ML estimates (not calculations)

crystal  symmetry  case  theory  result
Mg6V2Ge3MoN3  P3m1  -  ML-DFT-r2SCAN  bulk modulus B 107 GPa
TiNaRb3O4  P2_1/c  (30-2) surface plane  ML-DFT-r2SCAN  valence band maximum below the vacuum level 3.44 eV